Estimates, from a fitted model

# ML-estimated elastic constant C44 [GPa]; ML-estimated thermal conductivity k [W/(m K)]; ML-estimated heat of formation [eV atom⁻¹]; ML-estimated isotropic shear modulus [GPa]
Sc3Mn3Si5Ge7: 74 9.7 -0.42 81
Mn0.1692Y0.0725Fe0.725Ga0.3333: 71 7.3 -0.21 66
KP3: 8.2 2.57 -0.31 9.0
MoAg: 83 51 0.26 70
RbI0.8Br0.2 (space group Fm-3m): 3.17 1.61 -1.77 5.3
SiZn2: 53 8.5 -0.06 51
Al3Si: 25.1 96 -0.02 32.2
Co2Au5F21: 14.4 1.58 -1.35 13.8